Estimates for ideal, clean interfaces

| Compound | Theory | Work of interfacial separation [J/m2] |
|---|---|---|
| Ir (110) [Fm-3m]/YPt2 (100) [Fd-3m] | ML-r2SCAN+rVV10 | 4.54 |
| KGa3 (112) [I-4m2]/SiC (100) [F-43m] | ML-r2SCAN+rVV10 | 3.07 |